These calculated values have been blurred a little, so none is exact.

This section concerns TiSb/InAlP2 (110) (remark: this method failed its lab check), whose n-type Schottky barrier in approximate r2SCAN with HSE06 band edges is 0.97 eV.
In approximate HSE, the complex binding energy for Fermi energy at mid-gap (positive means attraction) associated with Si on In's site next to Si on In's site in bixbyite In2O3 (Ia-3) is about 0.63 eV.
Note on the vacancy-niobium pair (v_Ti–Nb_Ti) in anatase titanium(IV) oxide (remark: the host may rearrange around Nb_Ti–v_Ti(0); the host may rearrange around v_Ti(0)): complex binding energy for neutral defects (positive means attraction) with approximate HSE is about 1.91 eV.
Based on approximate r²SCAN, the VBM of GaAs relative to Ge for the GaAs/Ge(110) heterointerface is estimated at -0.70 eV.
This section concerns the Rh Σ5(210) grain boundary with C at interstitial site 1, whose GB segregation energy E_seg per defect in approximate r²SCAN is -0.39 eV.
Using approximate r2SCAN+rVV10 with HSE06 band edges, we find that the CBM of Bi2O2Te relative to La2O3 for Bi2O2Te (101) [I4/mmm] on a La2O3 (01-11) [P-3m1] substrate is about -2.7 eV.
Applied to a HfSe2/GaSe heterobilayer, approximate r2SCAN+rVV10 with HSE06 band edges gives the CBM of HfSe2 relative to GaSe as about -1.49 eV.
Using approximate r2SCAN+rVV10 with HSE06 band edges, we find that the CBM of PtSTe relative to In2Se3-oct for a PtSTe/In2Se3-oct heterobilayer (remark: unreliable, as it has next to no gap) is 1.58 eV.
In this work, the VBM of LiBr relative to ZnSiO3 for LiBr (110) [Fm-3m] on a ZnSiO3 (110) [C2/c] substrate at the approximate r2SCAN+rVV10 with HSE06 band edges level is about 1.02 eV.
The table lists the approximate HSE interstitial site energy at the interface, referenced to the main interface site for the Ge/Si(001) heterojunction with Cu incorporated interstitially at the interface (1.69×10¹⁴ per cm²) (remark: another sort of site lies lower) as -0.01 eV.
Next is the vacancy-oxygen pair (v_As–O_As) in aluminium arsenide (remark: the host may rearrange around O_As–v_As(-1); O_As–v_As(-2) can rearrange into a lower defect; O_As–v_As can rearrange into a lower defect; at or just beyond a band edge in HSE06), where approximate r²SCAN puts the trap level E_t − E_v (2−/1−) at 1.68 eV.
When carbon-vacancy-assisted migration of carbon-site nitrogen in 4H-carborundum (No. 186, q = -1) is treated with approximate HSE, the energy of the highest saddle point for an impurity jump is about 3.60 eV.
Checked the approximate HSE interface segregation energy E_seg with respect to bulk Ge for substitutional Te on Ge or Si sites at the Si0.5Ge0.5/Ge(001) interface (1.55×10¹⁴ per cm²) (remark: the alloy is an ordered stand-in) and got -0.2 eV.
Note that the approximate HSE metastable trap depth E_c − E_t (2+/3+) for C on O's site in rutile SnO2 (P42/mnm) is 2.45 eV.
Entry for a tungsten substitutional on hafnium (W_Hf) in o-hafnium(IV) oxide (No. 29): approximate HSE metastable trap level E_t − E_v (2−/1−) = about 5.71 eV.
The approximate r²SCAN data give the E_form(vacancy) for silver-vacancy-assisted migration of silver-site cobalt in metallic silver as about 0.6 eV.
For the NbIr3 (100) [Pm-3m]/Ca2Si (001) [Pnma] interface (remark: this method failed a lab check: a barrier's change between two metals on one substrate), the n-type Schottky barrier at the approximate r2SCAN+rVV10 with HSE06 band edges level of theory is 0.3 eV.
